Estimated by a model fitted to DFT

[ML-r2SCAN+rVV10] P42/mmc PtS (110) deposited on P-3m1 BaMg2P2 (0001): ideal work of separation (W_sep) = 1.91 J/m²
[ML-r2SCAN+rVV10] Ca (001) on top of Si-terminated RuSi (111) (remark: this method has passed no lab check, and failed one on pairs that react): separation work = 2.86 J/m²
[ML-r2SCAN+rVV10] Pm-3m ZrRu (100) deposited on Pnma PtGe (011): ideal work of separation (W_sep) = 3.36 J/m²
[ML-r2SCAN+rVV10] P63/mmc Ti2AlC (0001) deposited on Pnma PdSi (101): ideal work of separation (W_sep) = 4.02 J/m²